Surrogate-model predictions

Task: estimate the ML-estimated r2SCAN+rVV10 result for tetragonal CuAl2 (211) on top of cubic Yb (100).
Answer: work of separation 2.23 J/m²

Task: estimate the ML-estimated r2SCAN+rVV10 result for monoclinic TiS3 (10-1) on top of t-HfO2 (101).
Answer: work of separation 0.61 J/m²